These calculated values have been blurred a little, so none is exact

- SnO2 (space group P42/mnm), B migration by the interstitial mechanism, rutile, charge +3: approximate r2SCAN migration barrier (along [0 0 1]) 1.29 eV